Surrogate-model predictions

| crystal | symmetry | system | theory | remark | result |
|---|---|---|---|---|---|
| sinoite (Si2N2O) | - | Cl on N's site next to F on N's site | ML-estimated HSE06 | shallow levels aren't counted | charge transition level (0/-2) below the conduction band minimum 1.37 eV |
| α-Al2O3 | R-3c | Hf_Al substitutional defect next to B substituting for Al | ML-HSE06 | shallow levels aren't counted | transition level below conduction band (+2/+1) 7.63 eV |
| α-quartz SiO2 | - | 1NN complex of Hf substituting for Si with S occupying one O site | ML-predicted HSE06 | shallow levels aren't counted | distance of the +4/+3 level below the conduction band 7.57 eV |
| bulk hexagonal BN | - | first-neighbour pair formed by the La_B substitutional defect and the Mg-on-B substitution | ML-estimated HSE06 | shallow levels aren't counted | CBM-referenced depth of ε(+1/0) 4.01 eV |
| hafnon, HfSiO4 | - | 1NN complex of a single Ti atom replacing Hf with a single Cu atom replacing Si | ML-HSE06 | shallow levels aren't counted | charge transition level (-3/-4) below the conduction band minimum 2.12 eV |
| C | Fd-3m | Be_C-Cu_i pair | ML-predicted HSE06 | shallow levels aren't counted | energy of the 0/-1 transition below the conduction band bottom 3.77 eV |
| monoclinic HfO2 | - | substitutional F on the O site immediately neighbouring interstitial Li | estimated HSE06 | shallow levels aren't counted | charge transition level (0/-2) below the conduction band minimum 0.08 eV |
| wurtzite GaN | - | Cl_N-Ga_i pair | ML-predicted HSE06 | shallow levels aren't counted | +3/+1 transition level relative to the CBM (downward) 1 eV |
| 2H-MoS2 | - | Mn at a Mo site paired with Ti in place of one Mo atom | ML-estimated HSE06 | shallow levels aren't counted | ε(0/-1) measured down from the conduction band edge 1.2 eV |
| diamond-cubic Ge | - | complex of an extra Cl atom between lattice sites and an interstitial Li atom at nearest-neighbour separation | ML-HSE06 | shallow levels aren't counted | transition level below conduction band (+1/0) 0.16 eV |
| hexagonal La2O3 | P-3m1 | complex of Ga replacing a La atom and Zn in place of one La atom | ML-HSE06 | shallow levels aren't counted | transition level below conduction band (0/-1) 4.39 eV |
| rutile SnO2 | - | Re at a site normally held by Sn next to substitutional Nb on the Sn site | surrogate HSE06 | shallow levels aren't counted | +3/+2 transition level relative to the CBM (downward) 0.93 eV |